# Surrogate-model predictions for materials that may not exist (not first-principles results)

Calculations on a-Ta2O5-Al2O3-HfO2 (molar ratio 36.1:27.9:36.1) with ML-r²SCAN+rVV10 (remark: a learned potential made the glass) yield an elastic modulus of 117 GPa. Calculations on ScNi4B (scandium nickel boride) (P6/mmm) with ML-DFT (r2SCAN) yield a predicted bandgap of 0.00 eV. Calculations on largely disordered Hf3Ni on amorphous Al2O3 with 4.5 O/nm² between them with ML-DFT (r2SCAN) (remark: a learned potential made the glass; this method failed a lab check) yield an effective gate work function φm,eff of 3.59 eV. Calculations on a ScRu/BP(001) stack with ML-r²SCAN with HSE06 band edges (remark: this method failed a lab check) yield a barrier height ΦBn of 0.87 eV.